Estimates for ideal, clean interfaces

1. Ta (110) coating on Y<sub>2</sub>Si<sub>2</sub>O<sub>7</sub> (110): ML-predicted r2SCAN+rVV10 (remark: this method failed a lab check: a work of adhesion's change between two substrates) work of separation (WoS) 1.6 J m⁻²
2. P63/mmc BN(0001) on Fd-3m C(100): ML-predicted r2SCAN+rVV10 work of interfacial separation 1.2 J m⁻²
3. zinc-blende ZnTe (110) on cubic BaF<sub>2</sub> (110): ML-predicted r2SCAN+rVV10 work of interfacial separation 0.6 J m⁻²
4. Os (0001) coating on PdSi (011): ML-predicted r2SCAN+rVV10 (remark: this method has passed no lab check, and failed one on pairs that react) work of separation (WoS) 3.7 J m⁻²
5. Cmc21 Si2N2O(100) on Cmcm InPO4(010): ML-predicted r2SCAN+rVV10 work of interfacial separation 2.8 J m⁻²
6. Fm-3m TiC(100) on Pm-3m CsBr(110): ML-predicted r2SCAN+rVV10 (remark: this method failed a lab check: work of separation) work of interfacial separation 0.3 J m⁻²
7. hexagonal PtSn (10-10) on cubic CdTe (110): ML-predicted r2SCAN+rVV10 (remark: this method failed a lab check: work of separation) work of interfacial separation 0.7 J m⁻²
8. orthorhombic Pt<sub>3</sub>Ge<sub>2</sub> (001) on cubic SrTiO<sub>3</sub> (100): ML-predicted r2SCAN+rVV10 (remark: this method failed a lab check: work of separation) work of interfacial separation 1 J m⁻²
9. Pnma SrSnO3(010) on Pa-3 RuSe2(100): ML-predicted r2SCAN+rVV10 work of interfacial separation 1.4 J m⁻²
10. R-3c AlF3(11-20) on Fm-3m GeTe(100): ML-predicted r2SCAN+rVV10 work of interfacial separation 0.2 J m⁻²
11. orthorhombic CaTi<sub>2</sub>O<sub>4</sub> (001) on cubic RbCl (100): ML-predicted r2SCAN+rVV10 (remark: this method failed a lab check: work of separation) work of interfacial separation 0.8 J m⁻²
12. C15 ZrW<sub>2</sub> (110) on tetragonal BaTe<sub>3</sub> (001): ML-predicted r2SCAN+rVV10 (remark: this method failed a lab check: work of separation) work of interfacial separation 2.7 J m⁻²